Machine-learning estimates, not calculations

wurtzite GaN, N_i defect and an interstitial O atom on neighbouring sites / ML-predicted HSE06 / binding energy evaluated at the conduction band's bottom: 0.29 eV
α-Al2O3, Hf on the Al site beside an Ag_Al substitution / surrogate HSE06 (remark: shallow levels aren't counted) / transition level above valence band (0/-1): 1.75 eV
HfO2, Fe interstitial in charge state 0, monoclinic / ML-HSE06 / kinetic barrier to long-range diffusion: 2.35 eV
beta-Ga2O3, Ga_i defect next to a single Ga atom replacing O / ML-estimated HSE06 / neutral-state association energy: 2.87 eV